Surrogate-model predictions

With surrogate HSE06, we obtain for the Si–Al complex (SiZr–AlZr) in monoclinic zirconia (P2_1/c) (remark: shallow levels aren't counted) a charge-state transition level (+/0) referenced to the VBM of 0.78 eV.
Calculations on the Sn–Br complex (SnHf–BrO) in monoclinic hafnium oxide (P2_1/c) with ML-HSE06 yield a pair binding energy for (Br_O–Sn_Hf) (q = +3) from Br_O (q = +3) + Sn_Hf (q = 0) (isolated defects minus complex) of 0.25 eV.
With estimated HSE06, we obtain for a defect pair of bromine at the arsenic position and silicon at the arsenic position in gallium(III) arsenide (GaAs) a pair binding energy for (Br_As–Si_As) (q = +1) from Br_As (q = +2) + Si_As (q = -1) (isolated defects minus complex) of 0.55 eV.
With estimated HSE06, we obtain for the Ga–C complex (Ga_i–C_Ga) in gallium nitride a pair binding energy for neutral pair from neutral constituents (isolated defects minus complex) of 4.29 eV.
Calculations on S on As's site next to interstitial Na in CuAu-I ordered InGaAs2 (P-4m2) (an ordered alloy) with estimated HSE06 (remark: shallow levels aren't counted) yield a charge-state transition level (2+/0) referenced to the VBM of 0.54 eV.
With estimated r²SCAN, we obtain for La migration by the interstitial mechanism in GeO2 (P42/mnm) (rutile, charge +3) a migration barrier of 1.49 eV.
Calculations on As_i migration in zinc-blende ZnS (F-43m) (q = -1) with ML-predicted r²SCAN yield a migration barrier of 0.75 eV.
Calculations on the Zn–Ta complex (ZnIn–TaIn) in indium phosphide with ML-HSE06 yield a pair binding energy for EF at midgap (isolated defects minus complex) of 0.59 eV.